Estimates for ideal, clean interfaces

Fm-3m VN(100) on R-3m RbLuO2(0001) by ML-predicted r2SCAN+rVV10 (remark: this method failed a lab check: work of separation) → work of separation per unit area 0.35 J/m2
P6/mmm CoSn(20-21) on Fm-3m HfC(100) by ML-predicted r2SCAN+rVV10 → work of separation per unit area 2.02 J/m2
orthorhombic ZrPtGe(001)/hexagonal Hf(10-11) by ML-predicted r2SCAN+rVV10 → work of separation per unit area 4.27 J/m2
monoclinic Nb2O5(100)/cubic KZnF3(110) by ML-predicted r2SCAN+rVV10 → work of separation per unit area 0.88 J/m2